Estimates, from a fitted model

# ML-estimated C_44 [GPa]; ML-estimated formation enthalpy [eV/atom]; ML-estimated bulk modulus [GPa]
Gd2Zr3O9 | 90 -3.81 158
Rb2AgSbBr6 | 7.7 -1.19 22.2
Ag0.92Cu0.08I | 5.9 -0.32 25.0
Nb1.72Mn1.28 | 71 -0.10 179
Nd3Cd6NiPd4 | 28 -0.55 84
Ag4ClN | 12 0.14 62
Nb0.98Ta0.02 | 24 -0.04 172
Fe0.81Ni0.19 | 110 0.00 141
Pd3Al2(GeO4)3 | 80 -1.94 172
Na3Eu2Cl9 | 10 -2.30 22.9
B6Nb (Pm-3m) | 47 -0.09 199
Cu0.99Au0.01 | 76 -0.01 141
AgP2N2Cl5 | 5.5 -0.57 12.7
Mn0.98Ni0.01Ca0.009Sr0.001TiO3 | 67 -2.84 174
Li3KCr2O8 | 19 -2.09 34.4
Na2SeBr6 (Fm-3m, No. 225) | 9 -0.88 16.9